{"compound": "Im-3m Cs(111) on Pmc21 AlGaN2(010) [wurtzite (10-10)]", "method": "ML-r2SCAN+rVV10", "remark": "this method failed a lab check", "interface separation energy [J/m2]": 0.76}
{"compound": "UO2(CrO4)", "space_group": "P21/c", "system": "(010) surface", "method": "ML-r2SCAN+rVV10", "E_vac − E_VBM [eV]": 8.47}
{"compound": "Rh3ZrHf2", "space_group": "#164", "system": "(01-13) facet", "method": "ML-RPBE", "H adsorption energy (RPBE) [eV]": -0.56}
{"compound": "FrRb2Cs3Br6", "space_group": "#12", "method": "ML-r2SCAN+rVV10", "hole effective mass [m_e]": 4.4}
{"compound": "Cu2LiRb3P2", "space_group": "#6", "method": "ML-r2SCAN+rVV10", "me* [m_e]": 0.43}
{"compound": "SnCdAg2Se2S2", "space_group": "#14", "system": "absolute temperature 300 K", "method": "ML-DFT (r2SCAN)", "κ_lat without phonon-isotope scattering [W/m-K]": 0.41}
{"compound": "Te0.74Ge0.19Ga0.07 glass", "method": "ML-r2SCAN+rVV10", "remark": "a learned potential made the glass", "density (d) [g/cm3]": 5.42}
{"compound": "Be3PoTe2", "space_group": "#156", "method": "ML-r2SCAN+rVV10", "estimated energy gap [eV]": 1.94}
{"compound": "CaLaMg6Ge4Pt5", "space_group": "#99", "method": "ML-DFT (r2SCAN)", "incompressibility [GPa]": 90}
{"compound": "Ta2W4Fe", "space_group": "R-3m", "method": "ML-DFT (r2SCAN)", "plasma energy [eV]": 3.86}
{"compound": "amorphous Sn35Zn29B23Cr13 oxide", "method": "ML-DFT (r2SCAN)", "remark": "a learned potential made the glass", "low-frequency dielectric constant": 12.1}
{"compound": "S0.34As0.28Si0.16Ge0.11Se0.11 glass", "method": "ML-r2SCAN+D3", "remark": "a learned potential made the glass", "estimated band gap excluding tail states [eV]": 1.89}